Machine-learning estimates, not calculations

At the ML-estimated r2SCAN+rVV10 level, C2/m Zn2V2O7(110) on P41212 TeO2(110) shows a work of separation per unit area of 0.72 J/m^2. According to ML-estimated r2SCAN+rVV10, a ZrIr3(111) (Pm-3m)/SnSe(100) (Pnma) stack (remark: this method failed a lab check: work of separation) has a work of separation per unit area of 1.96 J/m^2. According to ML-estimated r2SCAN+rVV10, a LaZn(110) (Pm-3m)/Nb21S8(110) (I4/m) stack has a work of separation per unit area of 2.98 J/m^2. At the ML-estimated r2SCAN+rVV10 level, Pm-3m ScAl3(110) on P4/nmm BaZrN2(001) (remark: this method failed a lab check: work of separation) shows a work of separation per unit area of 0.83 J/m^2. At the ML-estimated r2SCAN+rVV10 level, an Au2O3(110) (Fdd2)/LaAsTe(001) (Pnma) stack shows a work of separation per unit area of 3.14 J/m^2. At the ML-estimated r2SCAN+rVV10 level, a Pd2Ge(10-10) (P-62m)/Sr(10-11) (P63/mmc) stack shows a work of separation per unit area of 2.21 J/m^2. According to ML-estimated r2SCAN+rVV10, a Ni3N(10-11) (P6322)/Ni(111) (Fm-3m) stack has a work of separation per unit area of 3.85 J/m^2. According to ML-estimated r2SCAN+rVV10, I4/mcm Ta2Ni(211) on Pm-3m LaMg(100) has a work of separation per unit area of 2.7 J/m^2. According to ML-estimated r2SCAN+rVV10, a Cd(10-10) (P63/mmc)/WC(10-11) (P-6m2) stack has a work of separation per unit area of 2.42 J/m^2. According to ML-estimated r2SCAN+rVV10, P63/mmc Dy(0001) on Pm-3n V3Sn(111) has a work of separation per unit area of 3.28 J/m^2. At the ML-estimated r2SCAN+rVV10 level, I41md TaP(001) on R-3m As(0001) shows a work of separation per unit area of 2.92 J/m^2. According to ML-estimated r2SCAN+rVV10, a Sr2Nb5O9(001) (P4/mmm)/Ta2B(001) (I4/mcm) stack has a work of separation per unit area of 3.21 J/m^2. At the ML-estimated r2SCAN+rVV10 level, a VNi3(112) (I4/mmm)/PrB6(111) (Pm-3m) stack shows a work of separation per unit area of 3.22 J/m^2. According to ML-estimated r2SCAN+rVV10, a Na2Se(111) (Fm-3m)/KO(111) (Cmce) stack has a work of separation per unit area of 0.65 J/m^2. At the ML-estimated r2SCAN+rVV10 level, a Cu2ZnGeS4(110) (I-42m)/PbTi3O7(100) (P21/m) stack shows a work of separation per unit area of 0.49 J/m^2. According to ML-estimated r2SCAN+rVV10, P-62m TaN(10-10) on Pm-3m YbHg(110) has a work of separation per unit area of 3.51 J/m^2. At the ML-estimated r2SCAN+rVV10 level, a Nb5Te4(100) (I4/m)/Ti2C(110) (Fd-3m) stack shows a work of separation per unit area of 2.26 J/m^2. According to ML-estimated r2SCAN+rVV10, a Mg(10-10) (P63/mmc)/YSi2(10-10) (P6/mmm) stack has a work of separation per unit area of 1.51 J/m^2. At the ML-estimated r2SCAN+rVV10 level, a NbSe2(0001) (P63/mmc)/Cs2ZrCl6(100) (Fm-3m) stack (remark: this method failed a lab check: work of separation) shows a work of separation per unit area of 0.14 J/m^2. At the ML-estimated r2SCAN+rVV10 level, a Zr3Te(100) (I-4)/TaN(100) (Fm-3m) stack shows a work of separation per unit area of 2.35 J/m^2. According to ML-estimated r2SCAN+rVV10, Im-3m K(100) on I4/mmm Y2BiO2(101) has a work of separation per unit area of 0.9 J/m^2. At the ML-estimated r2SCAN+rVV10 level, a NbAs(103) (I41md)/Ag5SbS4(010) (Cmc21) stack (remark: this method failed a lab check: work of separation) shows a work of separation per unit area of 0.94 J/m^2. At the ML-estimated r2SCAN+rVV10 level, TiAl(101) on NbO(110) (niobium monoxide structure) (remark: this method has passed no lab check, and failed one on pairs that react) shows an interface separation energy of 3.19 J/m^2. At the ML-estimated r2SCAN+rVV10 level, an Ag(111) (Fm-3m)/Sr3P4(010) (Fdd2) stack (remark: this method failed a lab check: work of separation) shows a work of separation per unit area of 0.99 J/m^2.